Formula; Symmetry; System; Theory; Remark; Result
TeMoO6; P21/c; -; ML-r²SCAN+U+rVV10; -; estimated band gap 2.10 eV
palladium selenite (PdSeO3); P2_1/m, no. 11; nitrogen-for-oxygen substitution; ML-DD-RSH-CAM; further charges may be stable; transition level ε(0/1-) measured from the VBM 2.46 eV
BaMgB2O5; P21/c; -; ML-DFT-HSE06; -; optical dielectric constant 2.71
Ba0.5Pb0.5TiO3/PbTiO3 heterojunction, strained to NaSbO3 (001); -; -; an ML model of a dielectric-dependent hybrid with spin–orbit coupling; this method failed a lab check; valence band lineup (Ba0.5Pb0.5TiO3 measured from PbTiO3) -0.13 eV
Cd(0001) in contact with AlN(11−20); -; -; ML-r²SCAN+rVV10; this method failed a lab check; W_sep 0.90 J m-2
monolayer PbI2 on Pd(111); -; -; ML-r²SCAN+rVV10 with HSE06 band edges; this method failed a lab check; barrier height Φ_Bn 0.66 eV
AlGaN (Al content 56.25%)/MgZnO (Mg content 31.25%) heterojunction, strained to GaN (10−10); -; -; ML-HSE06 with spin–orbit coupling; this method failed a lab check; valence band lineup (Al0.5625Ga0.4375N measured from Mg0.3125Zn0.6875O) -0.09 eV
In0.5Ga0.5As0.5625P0.4375/In0.125Ga0.875As0.375Sb0.625 heterojunction, strained to InP (001); -; -; ML-HSE06 with spin–orbit coupling; this method failed a lab check; conduction band lineup (In0.125Ga0.875As0.375Sb0.625 measured from In0.5Ga0.5As0.5625P0.4375) 0.24 eV
YRh5 on O-terminated diamond(001); -; -; ML-r²SCAN with HSE06 band edges; this method failed a lab check; barrier height Φ_Bn 3.62 eV
Ga6MnGe3; C2, no. 5; (110) slab; ML-DFT-r2SCAN; -; E_surf 0.69 J m-2
amorphous Al71Nb19Si10 oxide; -; -; ML-r²SCAN+rVV10; a learned potential made the glass; energy of formation -3.11 eV per atom
NiMg3Cl8; R-3m, no. 166; -; ML-r²SCAN+U+rVV10 and HSE06; -; static k value 5.17